PtS$_{3}$ [P2$_{1}$/m], (102)-oriented surface | ML-r2SCAN+rVV10 | predicted E$_{g}$,surf 0.56 eV
I12H12Br4Cu2N6 [C2/c], (11-1) surface | ML-r2SCAN+rVV10 | predicted E$_{g}$,surf 0.71 eV